Estimates, from a fitted model

# ML-estimated melting temperature [kelvin]; ML-estimated thermal conductivity [W/(m K)]; ML-estimated Young's modulus [GPa]; ML-estimated atomic volume [Å³]
Rb3CeBr6 (Fm-3m, No. 225) | 964, 0.66, 17.3, 41
La3SbBr6 | 1154, 0.70, 41.4, 32
ZrSr13 | 922, 4.93, 14.7, 53
Li2MgCd3S7Si | 1280, 1.62, 50, 22
K3LaI6 | 825, 0.58, 13.9, 46
BSe | 1281, 80, 86, 16.4
Rb3Cu8Re3As4O30 | 1157, 1.71, 70, 14.1
Sr3Ga2O6 | 1770, 3.46, 142, 14.0
La3Tl5 | 1395, 9.3, 58, 29
RbSnCl3 | 546, 0.65, 21.5, 32
RbZnCl3 | 596, 0.72, 20.4, 28
PbGeBr | 622, 0.96, 31.8, 29
BaTm2 | 1213, 6.0, 31.2, 40
Cs2PrI5 | 930, 0.404, 15.8, 47
CeSn | 1753, 5.2, 78, 30
CaMn2 | 1289, 4.92, 78, 19.8
Cl3Nb | 818, 2.55, 38.1, 23
Li8O6Ti | 1392, 4.03, 166, 8.7
Rb3GdI6 | 881, 0.62, 14.1, 48
Sc2Au5F21 | 591, 1.28, 30.9, 14.7
Ni2Sb (P4/nmm) | 1366, 32.1, 144, 14.2
Ag3Pd4 | 1427, 106, 128, 15.6
ordered MgIn2Se0.5S4.5 | 1232, 1.60, 67, 22
Rb1.44K0.56TeBr6 | 872, 0.410, 17.1, 35
Cs0.9K0.1Cl | 879, 0.65, 22.2, 36
LiTmO2 | 2172, 5.2, 150, 12.4
MgN | 1601, 10.7, 189, 11.3
Zn2Ir | 1347, 35.0, 142, 15.3
PrNi4 | 1520, 24.2, 142, 14.5
Hf6GeRu2 | 2178, 10.5, 189, 19.1
K0.8Rb0.2CdBr3 | 695, 0.467, 21.7, 32
La26Ru8Pb9 | 1182, 0.69, 54, 31